# Approximate values from a learned model (not simulated directly)

We ran ML-r²SCAN+rVV10 on amorphous In43Sn41Hf10Si6 oxide (remark: a learned potential made the glass) and found that its tensile modulus is 117 GPa.
We ran ML-r²SCAN+rVV10 on Hf–Al–Si–O–N glass (20.8 at.% Hf, 11.1 at.% Al, 5.2 at.% Si, 51.6 at.% O and 11.3 at.% N) (remark: a learned potential made the glass) and found that its tensile modulus is 151 GPa.
We ran ML-r²SCAN+rVV10 on amorphous Bi23Nb68Se9 (remark: a learned potential made the glass) and found that its tensile modulus is 82 GPa.
We ran ML-r2SCAN on amorphous P42Zr29Si18Ta11 (remark: a learned potential made the glass; the modulus is about 15% above a fully relaxed glass's) and found that its tensile modulus is 132 GPa.
When Si–La–O–N glass (32.9 at.% Si, 4.9 at.% La, 40.4 at.% O and 21.8 at.% N) is calculated with ML-r²SCAN+rVV10 (remark: a learned potential made the glass), the tensile modulus is 115 GPa.
We ran ML-r²SCAN+rVV10 on Si:H glass (48 at.% Si and 52 at.% H, ρ = 1.953 g/cm³) (remark: a learned potential made the glass) and found that its tensile modulus is 61 GPa.
When amorphous Al63B27Ge10 oxide is calculated with ML-r²SCAN+rVV10 (remark: a learned potential made the glass), the tensile modulus is 119 GPa.
When amorphous Ti40N60 is calculated with ML-r2SCAN (remark: a learned potential made the glass; the modulus is about 15% above a fully relaxed glass's), the tensile modulus is 180 GPa.
When glassy FeCoBaTi (atomic ratio Fe:Co:Ba:Ti = 75:17:5:3) is calculated with ML-r2SCAN (remark: a learned potential made the glass; the modulus is about 15% above a fully relaxed glass's), the tensile modulus is 111 GPa.
We ran ML-r²SCAN+rVV10 on Sc–Y–O glass (34 at.% Sc, 6 at.% Y and 60 at.% O) (remark: a learned potential made the glass) and found that its tensile modulus is 135 GPa.
When AlInSe glass (atomic ratio Al:In:Se = 45:42:13) is calculated with ML-r²SCAN+rVV10 (remark: a learned potential made the glass), the tensile modulus is 55 GPa.
When amorphous Ni45Zr31Te24 oxide is calculated with ML-r²SCAN+rVV10 (remark: a learned potential made the glass), the tensile modulus is 87 GPa.
We ran ML-r²SCAN+rVV10 on ZnSiSbTe glass (atomic ratio Zn:Si:Sb:Te = 21:23:17:39) (remark: a learned potential made the glass) and found that its tensile modulus is 35.1 GPa.
When amorphous Si56Al30Ge9Mg5 oxide is calculated with ML-r²SCAN+rVV10 (remark: a learned potential made the glass), the tensile modulus is 77 GPa.
When Sc–Ga–B–O–N glass (32.4 at.% Sc, 7.4 at.% Ga, 3.9 at.% B, 37.1 at.% O and 19.1 at.% N) is calculated with ML-r²SCAN+rVV10 (remark: a learned potential made the glass), the tensile modulus is 135 GPa.
When amorphous P96In4 oxide is calculated with ML-r²SCAN+rVV10 (remark: a learned potential made the glass), the tensile modulus is 55 GPa.
When glassy CoGeB (atomic ratio Co:Ge:B = 65:16:19) is calculated with ML-r2SCAN (remark: a learned potential made the glass; the modulus is about 15% above a fully relaxed glass's), the tensile modulus is 156 GPa.
We ran ML-r²SCAN+rVV10 on amorphous Ni57Mg43 oxide (remark: a learned potential made the glass) and found that its tensile modulus is 115 GPa.
We ran ML-r²SCAN+rVV10 on GaGeSbTe glass (atomic ratio Ga:Ge:Sb:Te = 37:23:18:22) (remark: a learned potential made the glass) and found that its tensile modulus is 52.2 GPa.
When amorphous Ni57Ta32B11 is calculated with ML-r2SCAN (remark: a learned potential made the glass; the modulus is about 15% above a fully relaxed glass's), the tensile modulus is 158 GPa.
We ran ML-r2SCAN on amorphous Ni42Co33B25 (remark: a learned potential made the glass; the modulus is about 15% above a fully relaxed glass's) and found that its tensile modulus is 159 GPa.
When NbPC8 glass is calculated with ML-r2SCAN (remark: a learned potential made the glass; the modulus is about 15% above a fully relaxed glass's), the tensile modulus is 174 GPa.
When Te–B–O glass (23.3 at.% Te, 12 at.% B and 64.7 at.% O) is calculated with ML-r²SCAN+rVV10 (remark: a learned potential made the glass), the tensile modulus is 46.2 GPa.
We ran ML-r²SCAN+rVV10 on Y–Si–O glass (29 at.% Y, 9.2 at.% Si and 61.8 at.% O) (remark: a learned potential made the glass) and found that its tensile modulus is 106 GPa.
We ran ML-r²SCAN+rVV10 on AsSbTe glass (atomic ratio As:Sb:Te = 20:24:56) (remark: a learned potential made the glass) and found that its tensile modulus is 20.7 GPa.
We ran ML-r²SCAN+rVV10 on amorphous Zr63Cu19La18 oxide (remark: a learned potential made the glass) and found that its tensile modulus is 116 GPa.
We ran ML-r²SCAN+rVV10 on Ga–Zn–O glass (25.7 at.% Ga, 17.9 at.% Zn and 56.4 at.% O) (remark: a learned potential made the glass) and found that its tensile modulus is 100 GPa.
We ran ML-r²SCAN+rVV10 on Si–B–Ge–Li–O glass (23.6 at.% Si, 7.9 at.% B, 2.1 at.% Ge, 2.1 at.% Li and 64.3 at.% O) (remark: a learned potential made the glass) and found that its tensile modulus is 53 GPa.
We ran ML-r²SCAN+rVV10 on GeTeS glass (atomic ratio Ge:Te:S = 36:49:15) (remark: a learned potential made the glass) and found that its tensile modulus is 22.9 GPa.
We ran ML-r²SCAN+rVV10 on Hf–Zr–Ca–O glass (26 at.% Hf, 4.5 at.% Zr, 4.2 at.% Ca and 65.3 at.% O) (remark: a learned potential made the glass) and found that its tensile modulus is 137 GPa.
We ran ML-r²SCAN+rVV10 on amorphous Ta91Se9 oxide (remark: a learned potential made the glass) and found that its tensile modulus is 87 GPa.
When Si–Y–Al–O glass (18.8 at.% Si, 12.3 at.% Y, 5.1 at.% Al and 63.8 at.% O) is calculated with ML-r²SCAN+rVV10 (remark: a learned potential made the glass), the tensile modulus is 90 GPa.